Estimates for ideal, clean interfaces

| Formula | Method | Remark | Result |
|---|---|---|---|
| R-3m PdCoO2(0001) on Cmcm Pd3S(001) | ML-predicted r2SCAN+rVV10 | - | separation work 3.46 J m-2 |
| Ibam Ti6Ge5(010) on Pnma Sr2Si(001) | ML-predicted r2SCAN+rVV10 | this method failed a lab check: work of separation | separation work 1.67 J m-2 |
| ZrGe₂(001) [Cmcm]/Bi₃Se₄(0001) [R-3m] junction | ML-predicted r2SCAN+rVV10 | - | separation work 0.94 J m-2 |
| I-4 Cu2ZnSnS4(100) on R-3m NaN3(01-12) | ML-predicted r2SCAN+rVV10 | - | separation work 0.19 J m-2 |
| Zr₂InN(0001) [P6₃/mmc]/Si₂N₂O(100) [Cmc2₁] junction | ML-predicted r2SCAN+rVV10 | this method failed a lab check: work of separation | separation work 3.84 J m-2 |
| Ti₂AlN(0001) [P6₃/mmc]/FeGa₃(111) [P4₂/mnm] junction | ML-predicted r2SCAN+rVV10 | this method failed a lab check: work of separation | separation work 3.81 J m-2 |
| Mo(110) [Im-3m]/La₂O₂Se(0001) [P-3m1] junction | ML-predicted r2SCAN+rVV10 | this method failed a lab check: work of separation | separation work 1.52 J m-2 |
| Ti(0001) [P6₃/mmc]/Pt₂Ge(11-21) [P-62m] junction | ML-predicted r2SCAN+rVV10 | - | separation work 4.96 J m-2 |
| interface between Pb(001) and V₂O₅(001) | ML-predicted r2SCAN+rVV10 | this method failed a lab check: a work of adhesion's change between two substrates | ideal work of separation (W_sep) 0.62 J m-2 |
| Cmc21 Sr2Nb2O7(010) on P-4m2 Ga2AsP(112) [zincblende (110)] | ML-predicted r2SCAN+rVV10 | - | separation work 0.92 J m-2 |
| Hf₂N₂S(01-11) [P-3m1]/BaWO₄(101) [I4₁/a] junction | ML-predicted r2SCAN+rVV10 | - | separation work 0.77 J m-2 |
| Ni(100) [Fm-3m]/YPt₂(111) [Fd-3m] junction | ML-predicted r2SCAN+rVV10 | - | separation work 3.63 J m-2 |